These calculated values have been blurred a little, so none is exact

approximate HSE06 run on rhombohedral LaAlO3, Ca atom occupying a La site next to a missing O atom finished: ε(+2/+1) measured down from the conduction band edge = 5.65 eV
approximate HSE06 run on baddeleyite-type HfO2, Mg_Hf-Sc_Hf pair (remark: the host may rearrange around Mg_Hf–Sc_Hf(+1)) finished: thermodynamic +1/0 level above the valence band = 0.77 eV
approximate HSE06 run on MgO (Fm-3m), B at a site normally held by Mg and B on the Mg sublattice on neighbouring sites finished: transition level above valence band (0/-1) = 6.44 eV
approximate HSE06 run on monoclinic ZrO2 (P21/c), complex of a Ga_Zr substitution and substitutional Sr on the Zr sublattice (remark: the host may rearrange around Ga_Zr–Sr_Zr(0); the host may rearrange around Ga_Zr–Sr_Zr(-1)) finished: thermodynamic 0/-1 level above the valence band = 0.38 eV